Surrogate-model predictions

{"compound": "SiC", "space_group": "F-43m", "system": "migration of interstitial calcium, 3C, charge +2", "method": "estimated r2SCAN", "rate-limiting migration barrier [eV]": 2.03}